Estimates, from a fitted model

TlGe datasheet
ML-estimated microhardness (typ.): 11 HV
ZrAl$_{12}$ datasheet
ML-estimated microhardness (typ.): 280 HV
Gd2HoB30 datasheet
ML-estimated microhardness (typ.): 3300 HV
Er$_{0.5}$Y$_{0.5}$Cl$_{3}$ datasheet
ML-estimated microhardness (typ.): 120 HV
AsSiP$_{2}$S$_{9}$ datasheet
ML-estimated microhardness (typ.): 130 HV
Ba$_{3}$Se$_{2}$Cl$_{2}$ datasheet
ML-estimated microhardness (typ.): 110 HV